Crystal; Symmetry; Functional; Result
Cs3La3CeSe8; R-3m; ML-r²SCAN+rVV10 shifted to the HSE06 gap; direct absorption onset at α = 10 μm⁻¹ 2.73 eV
tetragonal Sc4Ag3Mg; P4/mmm; ML-DFT (r2SCAN); optical reflectivity R at 450 nm 40.6 %
tetragonal ThOTe (001) grown on rhombohedral Bi (0001); -; ML-r²SCAN+rVV10; shortest nearest-neighbour distance across the interface 3.61 Å
orthorhombic BaRaPaBiO6; Pna21; ML-r²SCAN+rVV10; volume 17.5 Å^3/atom